# Properties predicted by machine learning for possibly hypothetical materials (not simulated directly)

Calculations on a neutral Co-site vacancy in Hf₈Co₃ScSe₄ [R3̄m] (Co-rich) with ML-r²SCAN+rVV10 yield a formation enthalpy of 1.74 eV.
Calculations on Sc₆Ru₅Sn [Immm] with ML-r²SCAN yield an average linear thermal expansivity at T = 300 K of 8.7 ×10⁻⁶ K⁻¹.
Calculations on ordered Ga₀.₅Al₀.₅Sb [R3m] with ML-r²SCAN and r²SCAN+rVV10 yield an electronic part of the relative permittivity (ε_el) of 12.4.
With ML-r²SCAN, we obtain for Co as a dilute alloying solute in hafnium metal (Hf) [P6₃/mmc] a solution energy relative to the elemental solute of 1.07 eV.